# Machine-learning estimates for real and hypothetical materials

Calculations on the a-Zr₀.₆Ga₀.₄O₁.₈/GaN insulator-semiconductor interface with ML-r2SCAN with hybrid band edges (remark: a learned potential made the glass; this method failed a lab check) yield an electron barrier of 1.4 eV.

Calculations on amorphous Zr0.8Ta0.2O2.1 on GaSb with ML-r2SCAN with hybrid band edges (remark: a learned potential made the glass; this method failed a lab check) yield an electron barrier of 1.6 eV.

Calculations on amorphous Ta0.7Hf0.3O2.35 on InGaAs2 with ML-r2SCAN with hybrid band edges (remark: a learned potential made the glass; this method failed a lab check) yield an electron barrier of 2.2 eV.

With ML-r2SCAN with hybrid band edges, we obtain for amorphous Hf0.8Ti0.2O1.71N0.19 on InP (remark: a learned potential made the glass; this method failed a lab check) an electron barrier of 1.9 eV.